hexagonal LaSeF (0001)/tetragonal Zr3GeO8 (001)
functional: ML-r2SCAN+rVV10 with HSE06 band edges
Ev(LaSeF) - Ev(Zr3GeO8): 2.96 eV

orthorhombic Sr2PdO3 (001)/orthorhombic Sn2S3 (001)
functional: ML-r2SCAN+rVV10 with HSE06 band edges
Ev(Sr2PdO3) - Ev(Sn2S3): 0.11 eV

hexagonal MoSe2 (0001)/rhombohedral SrNiF6 (11-20)
functional: ML-r2SCAN+rVV10 with HSE06 band edges
Ev(MoSe2) - Ev(SrNiF6): 3.18 eV

cubic BaF2 (111)/cubic Rb2S (110)
functional: ML-r2SCAN+rVV10 with HSE06 band edges
Ev(BaF2) - Ev(Rb2S): -4.56 eV

hexagonal WSe2 (0001)/rhombohedral NaHF2 (01-12)
functional: ML-r2SCAN+rVV10 with HSE06 band edges
Ev(WSe2) - Ev(NaHF2): 4.84 eV

cuprite Cu2O (111)/cubic Y2O3 (110)
functional: ML-r2SCAN+rVV10 with HSE06 band edges
Ev(Cu2O) - Ev(Y2O3): 2.21 eV

orthorhombic Ag2O3 (010)/tetragonal BaTiO3 (100)
functional: ML-r2SCAN+rVV10 with HSE06 band edges
Ev(Ag2O3) - Ev(BaTiO3): -0.12 eV

R-3 CrBr3(0001) on P42/m PdS(101)
functional: ML-r2SCAN+rVV10 with HSE06 band edges
Ev(CrBr3) - Ev(PdS): -1.27 eV

cubic Na2S (111)/rhombohedral RbHoSe2 (0001)
functional: ML-r2SCAN+rVV10 with HSE06 band edges
remark: 4f levels left out
Ev(Na2S) - Ev(RbHoSe2): -0.82 eV

Cmce P(010) on Pmc21 AlInN2(100) [wurtzite (11-20)], fit 3
functional: ML-r2SCAN+rVV10 with HSE06 band edges
Ev(P) - Ev(AlInN2): 1.80 eV

Pm-3m KMgF3(100) on C2/c Nb2O5(001)
functional: ML-r2SCAN+rVV10 with HSE06 band edges
Ev(KMgF3) - Ev(Nb2O5): -1.29 eV

hexagonal CdS (10-10)/tetragonal Ba2ZnN2 (001)
functional: ML-r2SCAN+rVV10 with HSE06 band edges
Ev(CdS) - Ev(Ba2ZnN2): -1.76 eV

orthorhombic SrHfO3 (010)/cubic BaTe (100), coincidence cell 2
functional: ML-r2SCAN+rVV10 with HSE06 band edges
Ev(SrHfO3) - Ev(BaTe): -2.96 eV

Immm Na2PtO2(011) on P-3m1 SrZn2As2(0001)
functional: ML-r2SCAN+rVV10 with HSE06 band edges
Ev(Na2PtO2) - Ev(SrZn2As2): -1.00 eV

cubic TiPtSn (110)/trigonal GeO2 (10-11), coincidence cell 2
functional: ML-r2SCAN+rVV10 with HSE06 band edges
Ev(TiPtSn) - Ev(GeO2): 4.12 eV

orthorhombic Ag2SeO4 (011)/cubic Ba2MgWO6 (110)
functional: ML-r2SCAN+rVV10 with HSE06 band edges
Ev(Ag2SeO4) - Ev(Ba2MgWO6): -0.07 eV

rhombohedral Ca2AsI (10-14)/rhombohedral RbHoSe2 (10-14)
functional: ML-r2SCAN+rVV10 with HSE06 band edges
remark: 4f levels left out
Ev(Ca2AsI) - Ev(RbHoSe2): 0.81 eV

tetragonal K2HgO2 (110)/orthorhombic GeS (100)
functional: ML-r2SCAN+rVV10 with HSE06 band edges
Ev(K2HgO2) - Ev(GeS): -1.74 eV

Fm-3m CsF(100) on Fm-3m Li2S(110)
functional: ML-r2SCAN+rVV10 with HSE06 band edges
Ev(CsF) - Ev(Li2S): -3.22 eV

P3121 Te(10-10) on I-42m Cu2HgSiTe4(110)
functional: ML-r2SCAN+rVV10 with HSE06 band edges
Ev(Te) - Ev(Cu2HgSiTe4): 0.20 eV

rhombohedral InGaZnO4 (11-20)/orthorhombic TlI (010)
functional: ML-r2SCAN+rVV10 with HSE06 band edges
Ev(InGaZnO4) - Ev(TlI): -1.59 eV

orthorhombic BaMgF4 (010)/cubic Si (110)
functional: ML-r2SCAN+rVV10 with HSE06 band edges
Ev(BaMgF4) - Ev(Si): -6.21 eV

I4mm BaSrTi2O6(100) [perovskite (110)] on P3221 GeO2(10-10)
functional: ML-r2SCAN+rVV10 with HSE06 band edges
Ev(BaSrTi2O6) - Ev(GeO2): 1.72 eV

Pna21 BiInO3(100) on Pbam PbZrO3(100)
functional: ML-r2SCAN+rVV10 with HSE06 band edges
Ev(BiInO3) - Ev(PbZrO3): -1.10 eV

tetragonal BaO2 (001)/orthorhombic SrGd2O4 (001)
functional: ML-r2SCAN+rVV10 with HSE06 band edges
remark: 4f levels left out
Ev(BaO2) - Ev(SrGd2O4): 0.21 eV

ε-GaSe (0001)/cubic SrO (100)
functional: ML-r2SCAN+rVV10 with HSE06 band edges
Ev(GaSe) - Ev(SrO): -0.30 eV

tetragonal ScPO4 (100)/cubic Si (111)
functional: ML-r2SCAN+rVV10 with HSE06 band edges
Ev(ScPO4) - Ev(Si): -4.61 eV

half-Heusler TaRuSb (110)/tetragonal CuGaSe2 (101)
functional: ML-r2SCAN+rVV10 with HSE06 band edges
Ev(TaRuSb) - Ev(CuGaSe2): 0.32 eV

F-43m InAs(110) on Fd-3m Si(110), fit 3
functional: ML-r2SCAN+rVV10 with HSE06 band edges
Ev(InAs) - Ev(Si): -0.17 eV

trigonal MgBr2 (0001)/hexagonal BaNiO3 (10-10)
functional: ML-r2SCAN+rVV10 with HSE06 band edges
Ev(MgBr2) - Ev(BaNiO3): -2.44 eV

δ-ZnCl2 (010)/trigonal SnS2 (0001)
functional: ML-r2SCAN+rVV10 with HSE06 band edges
Ev(ZnCl2) - Ev(SnS2): -1.40 eV

cubic GaAs (110)/monoclinic TaON (11-1)
functional: ML-r2SCAN+rVV10 with HSE06 band edges
Ev(GaAs) - Ev(TaON): 2.18 eV